Estimated by a model fitted to DFT

film of Zn(10-10) on BeO(10-10)
functional: ML-predicted r²SCAN+rVV10
remark: this method failed a lab check: work of separation
interfacial work of separation: 0.6 J/m²

Fm-3m RbBr(100) on Pm-3m LaAlO3(100)
functional: ML-predicted r²SCAN+rVV10
interfacial work of separation: 0.4 J/m²